Estimated by a model fitted to DFT

1. 3C-SiC (F-43m, #216), interstitial nickel complexed with substitutional sulfur on the silicon site: ML-predicted HSE Eb (isolated defects minus complex) for neutral defects 0.79 eV
2. θ-Al2O3 (C2/m), C on O's site next to interstitial Al: estimated HSE Eb (isolated defects minus complex) for neutral defects 6.17 eV
3. alpha-quartz SiO2 (P3221), Br on O's site next to interstitial Si: surrogate HSE Eb (isolated defects minus complex) for neutral defects 2.18 eV
4. c-Si, interstitial manganese complexed with bismuth on a lattice site: ML-estimated HSE Eb (isolated defects minus complex) for Bi_Si^{•} + Mn_i^{•} → (Bi_Si–Mn_i)^{••} -0.16 eV
5. monoclinic HfO2, interstitial nitrogen complexed with substitutional bromine on the oxygen site: surrogate HSE Eb (isolated defects minus complex) for EF at the CBM 0.35 eV
6. zincblende GaAs, substitutional molybdenum on the gallium site complexed with substitutional carbon on the arsenic site: ML-predicted HSE Eb (isolated defects minus complex) for C_As′ + Mo_Ga^{×} → (C_As–Mo_Ga)′ 0.12 eV
7. beta-Si3N4 (P6_3/m, #176), substitutional zinc on the silicon site complexed with substitutional carbon on the nitrogen site: ML-predicted HSE Eb (isolated defects minus complex) for EF at the CBM -1.77 eV